Neural-network predictions for materials that may not exist.

ML-r²SCAN run on orthorhombic rhodium tin antimonide Rh6Sn5Sb in Immm finished: cohesive energy with spin-orbit coupling = 4.58 eV/atom
ML-r²SCAN+rVV10 run on monoclinic palladium tin selenide PdSnSe4 in P2/m finished: universal anisotropy index = 4.5
ML-PBEsol run on tetragonal intermetallic Sc2TiPd9 in P4/mmm finished: Young's modulus = 192 GPa
ML-r²SCAN run on trigonal ordered Mg0.8Cd0.2Te in P3m1 finished: isochoric specific heat at 298 K = 0.278 J/(g K)
ML-r²SCAN run on orthorhombic calcium magnesium sulfide CaMg2S3 in Immm finished: hole polaron binding = 108 meV
ML-r²SCAN run on triclinic intermetallic Sc6Zn5Ga in P-1 finished: resistivity times mean free path along best axis = 13.4 ×10⁻¹⁶ Ω m²
ML-r²SCAN run on monoclinic intermetallic Ni6Ag5Ga in P2/m finished: unscreened plasma energy of free electrons = 4.88 eV
ML-r²SCAN+SOC run on tetragonal calcium bismuth telluride Ca4Bi2Te in I-42d finished: valence spin splitting coefficient α = 0.1028 eV Å
ML-r²SCAN+SOC run on triclinic N8H22Ta6O18 in P-1 finished: valence spin splitting = 0.00 meV
ML-r²SCAN+rVV10 run on tetragonal manganese zinc telluride MnZnTe2 in P4/mnc finished: electron density of states mass = 1.14 m_e
ML-r²SCAN run on orthorhombic intermetallic Ca2NiPtSn4 in Amm2 finished: lowest plasma frequency = 4.18 eV
ML-r²SCAN run on monoclinic sodium hexafluoroyttrate (Na3YF6) in P21/c finished: hole density of states mass = 18.5 m_e
ML-r²SCAN run on Sc4BPd2Rh5Au in I4/mmm finished: resistivity times mean free path = 19.0 ×10⁻¹⁶ Ω m²
ML-r²SCAN run on tetragonal uranium titanium mercury nitride U3Ti19Hg2N20 in P4/mmm, neutral nitrogen vacancy defect finished: change of the net moment by a vacancy = 0.033 μB
ML-r²SCAN+rVV10 run on orthorhombic CuInO5As in Pnnm finished: elastic constant (C13) = 81 GPa
ML-r²SCAN run on CaPaIr6B4 in Pmmm finished: resistivity times mean free path along worst axis = 36.9 ×10⁻¹⁶ Ω m²
ML-r²SCAN run on Zn4In3Sn4Pt8F in I-4m2 finished: states at Fermi level with spin-orbit coupling = 0.321 per eV per atom
ML-r²SCAN+rVV10 shifted to the HSE06 gap run on orthorhombic NiLi7Cs16As7C in Cmcm finished: refractive index at 589 nm = 3.05
ML-r²SCAN+U shifted to the HSE06 gap run on orthorhombic Pb3Cr2ScCl2O8 in Cmcm finished: refractive index at 589 nm = 2.28
ML-r²SCAN run on orthorhombic intermetallic Sc4Co in Pnma finished: spin polarisation at Fermi level = 12 %
ML-HSE06 run on cubic ruthenium tin hydride RuSn2H6 in Fm-3m finished: reflectance below the gap = 0.238
ML-r²SCAN run on Er2Hf2Zr3Co3Sn6 in R-3m (remark: 4f moments left out) finished: lead of parallel spins over the best other order = -8 meV per magnetic atom
ML-r²SCAN+U shifted to the HSE06 gap run on monoclinic tin indium oxide SnIn4O8 in C2/m finished: direct absorption at 589 nm = 0.0 per μm
ML-r²SCAN run on tetragonal lanthanum tin oxide La4Sn3O10 in I4/mmm finished: reflectance (dip in reflectance) = 6.7 %